However they are worded, all statements below give machine-learned estimates of the named method's results, not calculations or measurements. Some random noise has been added.

Surrogate HSE06 predicts the pair binding energy (energy of the isolated neutral defects minus that of the neutral pair) for the nearest-neighbour pair of the Cr_i defect and an interstitial N atom in germanium to be 2.61 eV.
With the surrogate HSE06 functional, the pairing energy (isolated neutral defects minus neutral pair, positive if bound) for a single Nb interstitial directly beside an extra Cr atom between lattice sites in SiGe (F-43m) works out to 0.7 eV.
For In substituting for Ge adjacent to one Pt atom in place of a host Ge atom in SiGe, ordered as zinc blende (the real alloy is random), the pair binding strength (energy by which the neutral pair lies below its separate neutral constituents) at the surrogate HSE06 level of theory is 0.4 eV.
The value we adopt for the surrogate HSE06 stepwise interstitial binding energy of a vacant site bordered by one Zn in substitutional positions in Ge (Fd-3m) after capturing Fe at an interstitial site (remark: all defects neutral) is 3.1 eV.
[surrogate HSE06] The neutral-state binding energy for a defect pair in silicon with the S-on-Si substitution next to the Mn interstitial is about 1.19 eV.
Question: For interstitial Zr in the first coordination shell of the Hf-on-Si substitution in SiGe, what is the binding energy (separated minus paired, all defects neutral) in surrogate HSE06? Answer: 1.1 eV.
Surrogate HSE06 vacancy-dopant cluster binding energy (amount by which the neutral cluster lies below all its isolated neutral parts) for a single Zn2Mg2V defect in Ge (Fd-3m): 3.81 eV.
Surrogate HSE06 neutral binding energy (referenced to the two isolated neutral defects, positive if pairing is favoured) for In on the Si sublattice and Sn occupying one Si site on neighbouring sites in SiGe, ordered as zinc blende (the real alloy is random): 0.4 eV.
Density functional theory with surrogate HSE06 puts the total binding energy (fully separated minus clustered, neutral charge states throughout) for a vacancy decorated with three Bi and one Ga on adjacent substitutional sites in Ge at 5.4 eV.
Next is the Fe_i defect immediately neighbouring Ba on the Ge sublattice in SiGe (F-43m), where surrogate HSE06 puts the pair binding energy (neutral charge states, negative if unbound) at 2.57 eV.
We report the surrogate HSE06 cumulative binding energy for the dopant-decorated vacancy In2S2V in silicon (remark: all defects neutral) as 8.1 eV.
Q: What is the surrogate HSE06 neutral-pair binding energy (positive when the pair is more stable than its separate neutral parts) for Sn on the Si sublattice and a single O interstitial in adjacent positions in the Si (Fd-3m) lattice? A: about 0.1 eV.
In the surrogate HSE06 description of an extra Fe atom between lattice sites in the first coordination shell of substitutional Cd on the Ge site in SiGe, the binding energy (energy released when two neutral defects form a neutral pair) is 1.6 eV.
As for a single B interstitial directly beside a substitutional Li atom in germanium, the neutral binding energy (referenced to the two isolated neutral defects, positive if pairing is favoured) with surrogate HSE06 comes out at 4.28 eV.
Q: What is the surrogate HSE06 neutral binding energy (referenced to the two isolated neutral defects, positive if pairing is favoured) for an extra Ta atom between lattice sites as a nearest neighbour of Sr at a site normally held by Ge in SiGe? A: 2.5 eV.
Note that the surrogate HSE06 binding energy (neutral pair relative to its separate neutral parts, positive if bound) for the first-neighbour pair formed by one Ni atom in place of a host Si atom and the W interstitial in SiGe is 1.85 eV.
Surrogate HSE06 | SiGe (F-43m) with a single Hf atom replacing Si sitting right next to a single Br atom replacing Ge | pair dissociation energy (energy needed to split the neutral pair into isolated neutral defects) | 2.4 eV
